Values estimated by a neural network for known or invented materials (not simulated directly):

With ML-HSE06, we obtain for Ni2Li3F7 (Cmc21) an estimated least direct gap of 6.43 eV.
With ML-r2SCAN+rVV10, we obtain for a-Zn20C21N44H15 (2.621 g/cc) (remark: a learned potential made the glass) a mean bond length of 1.773 Å.
Calculations on the (0001) surface plane of NbLiS2 (P63/mmc) with ML-r²SCAN yield a tensile surface stress averaged over directions of -0.41 N/m.
With ML-r²SCAN, we obtain for Ca2Mg4In10Si5Rh3 (Cm) a Debye temperature of 295 K.
Calculations on GdNiBaAs (P4/nmm) with ML-r2SCAN+rVV10 yield a plasmonic quality −ε1/ε2 at 633 nm of 0.01.
With ML-r2SCAN with HSE06 band edges, we obtain for O on S's site in FeAsS (P21/c) (in the growth that favours it most) (remark: further charges may be stable) a formation energy with Fermi level at valence band top (charge +1) of 1.62 eV.
With ML-r²SCAN, we obtain for Pd2VCd (R-3m) a width of hyperbolic range of 0.000 eV.
With ML-r²SCAN, we obtain for ZnOsSc2C (P4/mmm) a mean sound speed of 3.86 km/s.